Estimated by a model fitted to DFT

PdTe(101̄0) [P6₃/mmc] on HoTe(100) [Fm3̄m] by ML-estimated r²SCAN+rVV10 → work of interfacial separation 1.13 J m-2
Cmcm YGe(010) on Pnma YF3(010) by ML-estimated r²SCAN+rVV10 (remark: this method failed a lab check: work of separation) → work of interfacial separation 0.76 J m-2
WB₂(0001) [P6₃/mmc] on Zr₃Al₃C₅(0001) [P6₃/mmc] by ML-estimated r²SCAN+rVV10 → work of interfacial separation 3.51 J m-2
Cu(001)/BiOCl(001) stack by ML-estimated r²SCAN+rVV10 (remark: this method failed a lab check: a work of adhesion's change between two substrates) → work of separation (WoS) 0.56 J m-2